In place of calculations or measurements, all entries below give a machine-learned model's estimate of what the named method would yield. Some random noise has been added.

[ML-predicted r2SCAN+rVV10] The work of adhesion (energy per area to part the interface into relaxed surfaces, leaving the impurity where the energy is lower) for La(111)/Ti-ended aluminium diboride-type TiB2(0001) with Zr at 4.2 atoms per nm² between film and substrate (remark: this method has passed no lab check, and failed one on pairs that react) is about 2.6 J/m2.
Based on ML-predicted r2SCAN, the work of separation (relaxed, with the impurity staying on whichever surface gives the lower energy) for In(101) on fluorite-type CeO2(111) with an amount of B equivalent to 0.33 ML between them (remark: not checked against measurements) is estimated at about 0.6 J/m2.
Q: What is the ML-predicted r2SCAN+rVV10 relaxed separation energy per unit area for Sb(0001) deposited over 2.8 O atoms per square nanometre on Nb-ended aluminium diboride-type NbB2(0001) (remark: this method has passed no lab check, and failed one on pairs that react)? A: 1.4 J/m2.
For the separation energy per unit area (after relaxation, impurity kept on the side that minimizes the energy) for the TiN(001)/monazite-type LaPO4(010) stack with an amount of Cl equivalent to 0.50 ML between the layers (remark: this method failed a lab check: a work of adhesion's change between two substrates), the ML-predicted r2SCAN+rVV10 value is 0.4 J/m2.
For reference, the ML-predicted r2SCAN+rVV10 relaxed interfacial work of separation for Ag(111) deposited over 1.8 C atoms per square nanometre on B-ended TiB2(0001) (aluminium diboride structure) (remark: this method has passed no lab check, and failed one on pairs that react) is 2.57 J/m2.
The ML-predicted r2SCAN+rVV10 prediction for the work of separation of the Au(001)/MgGa2O4(001) (spinel structure) interface with Ti at 4.3 atoms per nm² (remark: this method failed a lab check: a work of adhesion's change between two substrates) is 2.3 J/m2.
Within ML-predicted r2SCAN, the relaxed work of separation (impurity left on the energetically preferred surface) for Cu3Au(111) on SrO(001) (rock salt structure) with 9.8 P atoms per square nanometre where the two meet (remark: not checked against measurements) comes to 0.32 J/m².
Here the relaxed work of separation (cost per unit area of detaching the film, with the impurity on the more favourable face) for the Pd(111)-on-delafossite-type PtCoO2(11-20) interface carrying 10.4 H atoms per square nanometre (remark: this method has passed no lab check, and failed one on pairs that react) is given by ML-predicted r2SCAN+rVV10 as 1.93 J/m².
Note that the ML-predicted r2SCAN relaxed adhesion energy (work per area to split the interface, minimized over which surface keeps the impurity) for Pt(001) on monoclinic tungsten trioxide-type WO3(010) with 3.6e14 atoms/cm² of O where the two meet (remark: not checked against measurements) is about 0.1 J/m².
